Predictions of a model fitted to DFT for known or invented materials:

cubic HoS (100) on top of cubic BeSe (111)A; ML-r2SCAN+rVV10 with HSE06 band edges (remark: this method failed a lab check; 4f levels left out); φ_Bn 0.87 eV
trigonal Ta2C (10-10) on top of hexagonal BaAgP (10-10); ML-r2SCAN+rVV10 with HSE06 band edges (remark: this method failed a lab check); φ_Bn 0.57 eV